A fitted model's guesses for materials that may not exist (not simulated directly):

ML-r2SCAN+U gives MnGeTeO6 [P6322, No. 182] an electron band mass of 0.4 m0.
ML-r2SCAN+rVV10 predicts that a (1-11) slab of CsKNaBP2 [P-1, No. 2] (from the bulk band edges) has an IP of 3.1 eV.